Machine-learning estimates, not calculations

Within ML-r²SCAN+rVV10, a film of ZrH2(101) on NbAs(001) is found to have a work of separation W_sep of 3.2 J/m².